Estimated by a model fitted to DFT

Crystal  Symmetry  System  Theory  Remark  Result
θ-Al2O3  -  K_Al substitutional defect as a nearest neighbour of As occupying one Al site  ML-predicted HSE06  shallow levels aren't counted  +2/+1 level relative to the VBM 0.83 eV
h-BN  P63/mmc  La occupying one B site immediately neighbouring a single H interstitial  estimated HSE06  -  binding energy (positive if they attract) (La_B(0) + H_i(-1) → La_B–H_i(-1)) 1.16 eV
wurtzite ZnO  P63mc  nearest-neighbour configuration of Ti at a site normally held by Zn and Mn at an interstitial site  ML-HSE06  shallow levels aren't counted  +4/+3 level, VBM-referenced 0.87 eV
4H-SiC  -  Al_Si substitutional defect and the Co-on-C substitution side by side  ML-HSE06  -  stabilization energy of the pair in Al_Si(-1) + Co_C(+2) → Al_Si–Co_C(+1) 1.54 eV
bixbyite Y2O3  -  F_O-Ni_i pair  estimated HSE06  -  defect-pair binding energy for F_O(+1) + Ni_i(0) → F_O–Ni_i(+1) 0.2 eV
monoclinic ZrO2  P21/c  sodium in place of one zirconium atom next to yttrium substituting for zirconium  surrogate HSE06  shallow levels aren't counted  ε(-2/-4) measured down from the conduction band edge 3.25 eV
MgO  Fm-3m  nearest-neighbor pair of Ti replacing a Mg atom and Sn in place of one Mg atom  ML-estimated HSE06  shallow levels aren't counted  +2/+1 level, VBM-referenced 4.08 eV
wurtzite GaN  P63mc  K at an interstitial site with a single N interstitial as its nearest neighbour  estimated HSE06  shallow levels aren't counted  thermodynamic +1/0 level above the valence band 1.85 eV
wurtzite AlN  P63mc  Ga_Al-Be_i complex  estimated HSE06  -  binding energy, neutral complex from neutral partners 0.22 eV
rhombohedral perovskite LaAlO3  -  P on La's site next to a vacancy of Al  surrogate HSE06  shallow levels aren't counted  transition level for -3/-5 relative to the VBM 4.67 eV
Hf0.5Zr0.5O2 in hafnia's polar orthorhombic form, with Hf and Zr in alternate (001) planes  -  Ca_Zr-Ta_Hf complex  ML-predicted HSE06  shallow levels aren't counted  transition level above valence band (-1/-2) 4.96 eV
c-Si  -  Cu at an interstitial site paired with a single P atom replacing Si at nearest-neighbour distance  ML-predicted HSE06  -  pair binding energy at total charge 0 0.45 eV
HfSiO4  I41/amd  N(i), q = -1, zircon-type  surrogate r2SCAN  -  migration barrier 1.14 eV
InP  -  substitutional Cl on the P sublattice diffusing with a P vacancy [+3], zinc-blende  ML-r2SCAN  -  migration barrier 2.16 eV
antiferrodistortive SrTiO3  -  nearest-neighbour configuration of a single Hf atom replacing Ti and a single La atom replacing Sr  ML-estimated HSE06  -  binding energy (positive if they attract) (Hf_Ti(0) + La_Sr(+1) → Hf_Ti–La_Sr(+1)) -0.15 eV
bulk 2H-MoS2  -  interstitial potassium beside gallium at a molybdenum site  ML-estimated HSE06  shallow levels aren't counted  depth of the 0/-1 level below the CBM 1.24 eV
BAs  F-43m  interstitially diffusing Au in charge state -1, zinc-blende  estimated r2SCAN  -  migration barrier 1.19 eV
GeO2  P3121  interstitially diffusing N carrying total charge +1, α-quartz  ML-r2SCAN  -  migration energy 1.38 eV
zinc-blende GaSb  -  Fe_i defect next to Na occupying one Ga site  estimated HSE06  -  binding energy of the -1 complex 0.69 eV
β-Si3N4  P63/m  In at a site normally held by Si paired with Li at an interstitial site at nearest-neighbour distance  surrogate HSE06  shallow levels aren't counted  transition level above valence band (0/-2) 5.06 eV
CuAu-type InGaAs2  -  one Mo atom in place of a host Ga atom in the first coordination shell of a single N interstitial, an ordered alloy  ML-estimated HSE06  shallow levels aren't counted  transition level for +1/0 relative to the VBM 0.03 eV
zinc-blende GaP  -  interstitial Au atom carrying total charge +1  ML-predicted r2SCAN  -  activation energy for migration 0.51 eV
hexagonal La2O3  P-3m1  one La atom in an interstitial position as a nearest neighbour of the Ni interstitial  ML-HSE06  shallow levels aren't counted  +4/+3 level relative to the VBM 2.32 eV
β-Ga2O3  -  nearest-neighbor pair of Zr at a Ga site and Se on the O site  estimated HSE06  shallow levels aren't counted  position of the +3/+1 level above the VBM 1.13 eV